Estimated by a model fitted to DFT

When As on Mo's site next to F on S's site in 2H-MoS2 (space group P63/mmc) is calculated with ML-HSE (remark: shallow levels aren't counted), the (−1/0) defect level below the bottom of the conduction band is 0.3 eV.
We ran surrogate HSE on a defect pair of Cd substituting for Ga and Co at an interstitial site in β-Ga₂O₃ (remark: shallow levels aren't counted) and found that its (0/+1) defect level below the bottom of the conduction band is 1.22 eV.
We ran ML-predicted HSE on Mo on Si's site next to P on Si's site in Si2N2O (space group Cmc21) (remark: shallow levels aren't counted) and found that its (−3/−2) defect level below the bottom of the conduction band is 0.29 eV.
We ran estimated HSE on Bi on Si's site next to interstitial C in 4H-SiC (space group P63mc) (remark: shallow levels aren't counted) and found that its (0/+1) defect level below the bottom of the conduction band is 1.38 eV.